These calculated values have been blurred a little, so none is exact.

When a complex of In-site W and an In monovacancy in IGZO (P2/m, monoclinic, ordered arrangement of the alloy atoms) (remark: the host may rearrange around v_In(0)) is treated with approximate HSE06, the association energy for neutral defects (> 0 is attractive) is 6.87 eV.
The entry for Sr on Zr's site next to Sr on Zr's site in monoclinic ZrO2 (P21/c) (remark: the host may rearrange around Sr_Zr–Sr_Zr(0); the host may rearrange around Sr_Zr(0)) records the approximate HSE06 association energy for neutral defects (> 0 is attractive) as 1.2 eV.
For a complex of O-site C and Hf-site Ta in ordered Hf0.5Zr0.5O2 (Pc, monoclinic, ordered arrangement of the alloy atoms), the association energy for neutral defects (> 0 is attractive) at the approximate HSE06 level of theory is about 2.43 eV.
The association energy for neutral defects (> 0 is attractive) that approximate HSE06 assigns to P on Si's site next to S on O's site in alpha-quartz SiO2 (P3221) is about 0.62 eV.
In the case of B on Si's site next to Be on Si's site in 4H-SiC (P63mc), the association energy for neutral defects (> 0 is attractive) from approximate HSE06 is about 0.3 eV.
Evaluating the association energy for neutral defects (> 0 is attractive) for a complex of O-site N and Ge-site Si in quartz-type germanium dioxide with approximate HSE06 gives 0.2 eV.
Here the association energy for neutral defects (> 0 is attractive) for a complex of an O monovacancy and a Zr monovacancy in ordered Hf0.5Zr0.5O2 (Pc, monoclinic, ordered arrangement of the alloy atoms) (remark: the host may rearrange around v_O–v_Zr(0); v_Zr(0) can rearrange into a lower defect; the host may rearrange around v_Zr(0); v_Zr can rearrange into a lower defect) is given by approximate HSE06 as 6.4 eV.
If you need the association energy for neutral defects (> 0 is attractive) for a complex of P-site O and P-site O in gallium phosphide (remark: the host may rearrange around O_P–O_P(0)), approximate HSE06 gives 0.76 eV.
